Machine-learning estimates, not calculations

- quartz (SiO2) (P3221), C_Si-Li_i pair: ML-HSE06 (remark: shallow levels aren't counted) 0/-1 thermodynamic level (from VBM) 5.82 eV
- ZB InP, nearest-neighbor pair of substitutional Te on the P sublattice and a Na atom occupying an In site: estimated HSE06 (remark: shallow levels aren't counted) transition level for 0/-1 relative to the VBM 0.13 eV